Estimates for ideal, clean interfaces

Im-3m V(110) on P4/mmm NbIr(101) by surrogate r2SCAN+rVV10 => work of separation (WoS) 5.48 J m⁻²
film of tetragonal WSi₂(101) on cubic Y₂C₃(100) by surrogate r2SCAN+rVV10 => work of separation (WoS) 2.36 J m⁻²
Fm-3m Co2MnGe(100) on F-43m CdS(110) by surrogate r2SCAN+rVV10 (remark: this method failed a lab check: work of separation) => work of separation (WoS) 1.84 J m⁻²
Cmc21 BaMgF4(010) on F-43m TiNiSn(110) by surrogate r2SCAN+rVV10 => work of separation (WoS) 0.94 J m⁻²
film of hexagonal La₁₀Si₈O₃(10-10) on orthorhombic FeSe₂(010) by surrogate r2SCAN+rVV10 (remark: this method failed a lab check: work of separation) => work of separation (WoS) 1.88 J m⁻²
film of tetragonal YSi₂(001) on cubic ScAl₃(110) by surrogate r2SCAN+rVV10 => work of separation (WoS) 2.44 J m⁻²
film of cubic Mo₃Si(110) on cubic Pd(111) by surrogate r2SCAN+rVV10 => work of separation (WoS) 4.72 J m⁻²
film of cubic Xe(111) on orthorhombic BaBr₂(001) by surrogate r2SCAN+rVV10 => work of separation (WoS) 0.14 J m⁻²
film of cubic Ag(111) on rhombohedral KPrO₂(0001) by surrogate r2SCAN+rVV10 (remark: this method failed a lab check: work of separation) => work of separation (WoS) 0.43 J m⁻²
P6/mmm La10Si8O3(10-10) on P42/mnm IrO2(101) by surrogate r2SCAN+rVV10 => work of separation (WoS) 3.58 J m⁻²
film of cubic Pt(110) on trigonal Sm₂O₂S(01-11) by surrogate r2SCAN+rVV10 (remark: this method failed a lab check: work of separation) => work of separation (WoS) 1.86 J m⁻²
film of cubic NdZn(111) on cubic Ge(111) by surrogate r2SCAN+rVV10 (remark: this method failed a lab check: work of separation) => work of separation (WoS) 2.35 J m⁻²